Surrogate-model predictions

* Pm-3m CsPbCl3 (100) on an I-42d AgGaS2 (101) substrate: ML-r²SCAN+rVV10 W_sep 0.51 J m⁻²
* Pm-3m FeNi3(100) on R-3m HgIn(11-20): ML-r²SCAN+rVV10 W_sep 2.44 J m⁻²
* CuPd (110)/rock salt-structured ZrC (001): ML-r²SCAN+rVV10 (remark: this method has passed no lab check, and failed one on pairs that react) W_sep 2.81 J m⁻²
* Ag (111)/aluminium diboride-structured YB2 (10−11): ML-r²SCAN+rVV10 (remark: this method has passed no lab check, and failed one on pairs that react) W_sep 2 J m⁻²
* Fm-3m LaMg3(110) on Fm-3m Ac(111): ML-r²SCAN+rVV10 W_sep 1.49 J m⁻²
* P6/mmm LaCu2(10-11) on Fm-3m LiI(100): ML-r²SCAN+rVV10 (remark: this method failed a lab check: work of separation) W_sep 0.56 J m⁻²
* Cu3Au(111) on NiGe(011) (MnP structure): ML-r²SCAN+rVV10 (remark: this method has passed no lab check, and failed one on pairs that react) W_sep 2.31 J m⁻²
* P-3m1 Sb2Te (0001) on a Fm-3m CoSi2 (111) substrate: ML-r²SCAN+rVV10 W_sep 0.83 J m⁻²
* Sr (001)/scheelite-structured CaMoO4 (112): ML-r²SCAN+rVV10 (remark: this method failed a lab check: a work of adhesion's change between two substrates) W_sep 1.05 J m⁻²
* I4/mmm NbGa3 (101) on a Pm-3m Cu3Au (100) substrate: ML-r²SCAN+rVV10 W_sep 3.16 J m⁻²
* I4/mcm Ta2Si (211) on a Pm-3m KMnF3 (111) substrate: ML-r²SCAN+rVV10 (remark: this method failed a lab check: work of separation) W_sep 1.85 J m⁻²
* P-6m2 TaN (10-10) on a P6_3/mmc YSF (0001) substrate: ML-r²SCAN+rVV10 (remark: this method failed a lab check: work of separation) W_sep 0.66 J m⁻²
* P6_3/mmc Ru (10-11) on a P6_3/mmc La (0001) substrate: ML-r²SCAN+rVV10 W_sep 3.98 J m⁻²
* P-42_1c Pd4Se (100) on a F-43m GaAs (110) substrate: ML-r²SCAN+rVV10 (remark: this method failed a lab check: work of separation) W_sep 2.35 J m⁻²
* P6_3/mcm Hf5Al3N (10-10) on a Fm-3m Fe3Al (100) substrate: ML-r²SCAN+rVV10 W_sep 3.69 J m⁻²
* Pd (001)/wurtzite-structured BeO (10−10): ML-r²SCAN+rVV10 (remark: this method failed a lab check: a work of adhesion's change between two substrates) W_sep 0.9 J m⁻²
* Fm-3m Yb (110) on a Fd-3m NdMg2 (110) substrate: ML-r²SCAN+rVV10 W_sep 1.53 J m⁻²
* P6_3/mmc Mg (0001) on a Fm-3m NaI (100) substrate: ML-r²SCAN+rVV10 (remark: this method failed a lab check: work of separation) W_sep 0.21 J m⁻²
* P6_3/mmc Zr (10-11) on a Fd-3m ZnAl2O4 (110) substrate: ML-r²SCAN+rVV10 (remark: this method failed a lab check: work of separation) W_sep 2.59 J m⁻²
* Ni (001)/TaN (10−10) (tungsten carbide type): ML-r²SCAN+rVV10 (remark: this method has passed no lab check, and failed one on pairs that react) W_sep 3.1 J m⁻²
* Pm-3m Ni3Si (110) on a P4_2/mnm Bi2MgO6 (110) substrate: ML-r²SCAN+rVV10 (remark: this method failed a lab check: work of separation) W_sep 5 J m⁻²
* Cmmm Ta5B6 (010) on a C2/m TaTe2 (20-1) substrate: ML-r²SCAN+rVV10 W_sep 1.1 J m⁻²
* P-43m Cu3TaSe4 (100) on a Pbca ZnSb (100) substrate: ML-r²SCAN+rVV10 W_sep 0.53 J m⁻²
* Zr (0001)/rock salt-structured TiN (110): ML-r²SCAN+rVV10 (remark: this method has passed no lab check, and failed one on pairs that react) W_sep 4.22 J m⁻²
* P6_3/mmc Pt2Si3 (0001) on a P4/mmm FePd (001) substrate: ML-r²SCAN+rVV10 W_sep 3.95 J m⁻²
* I4/mmm TiGa3(001) on Pca21 ZrO2(100): ML-r²SCAN+rVV10 (remark: this method failed a lab check: work of separation) W_sep 2.18 J m⁻²
* Fd-3m La2Zr2O7 (110) on a F-43m GaN (110) substrate: ML-r²SCAN+rVV10 W_sep 0.99 J m⁻²
* Pnma SrH2 (001) on a F-43m BP (111)B substrate: ML-r²SCAN+rVV10 W_sep 1.15 J m⁻²
* C2/m CuAl(10-1) on Fm-3m Ca(100): ML-r²SCAN+rVV10 W_sep 2.22 J m⁻²
* P-3m1 MgBe2N2 (0001) on a P6_3/mmc Na3P (10-10) substrate: ML-r²SCAN+rVV10 W_sep 0.25 J m⁻²
* I4/mcm Zr2Ni (101) on a P6_3/mmc Mg (0001) substrate: ML-r²SCAN+rVV10 W_sep 2 J m⁻²
* P4/mmm CoPt (001) on an Immm V3B4 (001) substrate: ML-r²SCAN+rVV10 W_sep 4.73 J m⁻²